Learned estimates of DFT results for known or invented materials:

Compound & Symmetry & Theory & Result \\
\hline
Ba3Mg3CuNi2 & P-62m & ML-r2SCAN meta-GGA & Debye sound velocity v_D 1.87 km/s \\
orthorhombic CdTiO3 & Pnma & ML-r²SCAN+U and HSE06 & I_IR of the strongest band 1769 km/mol \\